Within ML-r²SCAN, a WB/GaN (0001̄) Schottky contact is found to have a specific interface energy γ_i of 2.1 J m⁻².